Surrogate-model predictions (not simulated directly)

Ta(110)/Sr-ended orthorhombic perovskite-structured SrHfO<sub>3</sub>(010) by ML-r²SCAN+rVV10 (remark: this method failed a lab check) -> ideal work of separation 1.35 J/m²
NiAl(110)/orthorhombic perovskite-structured NaTaO<sub>3</sub>(120) by ML-r²SCAN+rVV10 (remark: this method failed a lab check) -> ideal work of separation 0.80 J/m²
Y(0001)/rock salt-structured ZrC(110) by ML-r²SCAN+rVV10 (remark: this method failed a lab check) -> ideal work of separation 3.99 J/m²
Ir(001) on Li3PO4(010) (lithiophosphate structure) by ML-r²SCAN+rVV10 (remark: this method failed a lab check) -> ideal work of separation 0.85 J/m²
La(001)/TiAl-ended antiperovskite-structured Ti<sub>3</sub>AlC(111) by ML-r²SCAN+rVV10 (remark: this method failed a lab check) -> ideal work of separation 2.62 J/m²
Pd(111) on Ta-ended Ta2AlC(0001) (211 MAX structure) by ML-r²SCAN+rVV10 (remark: this method failed a lab check) -> ideal work of separation 5.67 J/m²
Au(001)/Nb-ended aluminium diboride-structured NbB<sub>2</sub>(0001) by ML-r²SCAN+rVV10 (remark: this method failed a lab check) -> ideal work of separation 4.17 J/m²
Ir(111)/M′-fergusonite-structured YTaO<sub>4</sub>(010) by ML-r²SCAN+rVV10 (remark: this method failed a lab check) -> ideal work of separation 0.79 J/m²
Pt(111) on VN(001) (rock salt structure) by ML-r²SCAN+rVV10 (remark: this method failed a lab check) -> ideal work of separation 2.40 J/m²
Cu<sub>3</sub>Au(111)/Si-ended A15-structured Mo<sub>3</sub>Si(110) by ML-r²SCAN+rVV10 (remark: this method failed a lab check) -> ideal work of separation 2.95 J/m²
Sb(0001)/molybdite-structured MoO<sub>3</sub>(100) by ML-r²SCAN+rVV10 (remark: this method failed a lab check) -> ideal work of separation 0.36 J/m²
Na(110) on Y2Si2O7(110) (thortveitite structure) by ML-r²SCAN+rVV10 (remark: this method failed a lab check) -> ideal work of separation 0.53 J/m²